Machine-learning estimates, not calculations

formula, space group, case, method, neutral binding energy [eV]
InGaZnO4, P2/m, "complex of a lutetium atom occupying an indium site and a Sn_In substitution, an ordered alloy", surrogate HSE06, 0.03